Estimated by a model fitted to DFT

surrogate r2SCAN+rVV10 predicts that Cmcm La3TaO7(110) on R-3m Ca2AsI(0001) has a work per unit area to separate the interface into two free surfaces of 0.8 J/m^2.
surrogate r2SCAN+rVV10 predicts that PtAl (100) on top of Co2Si (001) has a work per unit area to separate the interface into two free surfaces of 3.2 J/m^2.
surrogate r2SCAN+rVV10 gives Hf (10-10) on top of TaRu (101) a work per unit area to separate the interface into two free surfaces of 4.4 J/m^2.
surrogate r2SCAN+rVV10 predicts that NiSi2 (110) on top of ScPd3 (111) has a work per unit area to separate the interface into two free surfaces of 3.4 J/m^2.
surrogate r2SCAN+rVV10 predicts that Pt2Ge3 (100) on top of V8N (100) has a work per unit area to separate the interface into two free surfaces of 4.1 J/m^2.
surrogate r2SCAN+rVV10 predicts that I-42d CuGaS2(110) on F-43m GaSb(110) has a work per unit area to separate the interface into two free surfaces of 0.5 J/m^2.
surrogate r2SCAN+rVV10 predicts that Nb2AlC (0001) on top of ZrOS (110) (remark: this method failed a lab check: work of separation) has a work per unit area to separate the interface into two free surfaces of 2.6 J/m^2.
surrogate r2SCAN+rVV10 gives Cr3C2 (001) on top of LaRu2 (100) a work per unit area to separate the interface into two free surfaces of 4.1 J/m^2.
surrogate r2SCAN+rVV10 predicts that V2B3 (111) on top of As2Te3 (100) (remark: this method failed a lab check: work of separation) has a work per unit area to separate the interface into two free surfaces of 1.3 J/m^2.
surrogate r2SCAN+rVV10 gives R-3m PdCoO2(0001) on Pm-3n Nb3Pt(110) a work per unit area to separate the interface into two free surfaces of 5.5 J/m^2.
surrogate r2SCAN+rVV10 gives I4/mmm Y2BiO2(001) on P63/mmc NiSb(10-10) a work per unit area to separate the interface into two free surfaces of 2.4 J/m^2.
surrogate r2SCAN+rVV10 predicts that Pt2Ge (11-21) on top of trigonal GeO2 (10-10) (remark: this method failed a lab check: work of separation) has a work per unit area to separate the interface into two free surfaces of 2.2 J/m^2.
surrogate r2SCAN+rVV10 gives tetragonal YSi2 (101) on top of Sm2O2Te (102) (remark: this method failed a lab check: work of separation) a work per unit area to separate the interface into two free surfaces of 1.3 J/m^2.
surrogate r2SCAN+rVV10 gives Ce(111) on TiSi(110) (FeB structure) (remark: this method has passed no lab check, and failed one on pairs that react) a reversible work per unit area to separate the interface into two free surfaces of 2.5 J/m^2.
surrogate r2SCAN+rVV10 predicts that LaZn5 (0001) on top of Ta4AlC3 (0001) has a work per unit area to separate the interface into two free surfaces of 4.1 J/m^2.
surrogate r2SCAN+rVV10 gives Lu (10-11) on top of Mg (0001) a work per unit area to separate the interface into two free surfaces of 1.9 J/m^2.
surrogate r2SCAN+rVV10 predicts that Hf2Si (101) on top of AgScO2 (01-12) (remark: this method failed a lab check: work of separation) has a work per unit area to separate the interface into two free surfaces of 2.3 J/m^2.
surrogate r2SCAN+rVV10 predicts that Sb (0001) deposited on Nb2C (0001) (anti-CdI2 structure) (remark: this method has passed no lab check, and failed one on pairs that react) has a reversible work per unit area to separate the interface into two free surfaces of 2.2 J/m^2.
surrogate r2SCAN+rVV10 predicts that Cmc21 Bi2GeO5(100) on Ibam SiS2(110) has a work per unit area to separate the interface into two free surfaces of 0.2 J/m^2.
surrogate r2SCAN+rVV10 predicts that LaZn (100) on top of FeNi3 (100) has a work per unit area to separate the interface into two free surfaces of 3.8 J/m^2.
surrogate r2SCAN+rVV10 gives Co3O4 (100) on top of ZnSe (100) a work per unit area to separate the interface into two free surfaces of 1.7 J/m^2.
surrogate r2SCAN+rVV10 predicts that Fd-3m ZrMo2(110) on Fm-3m LaN(100) (remark: this method failed a lab check: work of separation) has a work per unit area to separate the interface into two free surfaces of 2.6 J/m^2.
surrogate r2SCAN+rVV10 gives KN3 (112) on top of BeO (10-10) a work per unit area to separate the interface into two free surfaces of 0.7 J/m^2.
surrogate r2SCAN+rVV10 gives Ta (110) on top of ThP (100) a work per unit area to separate the interface into two free surfaces of 2.7 J/m^2.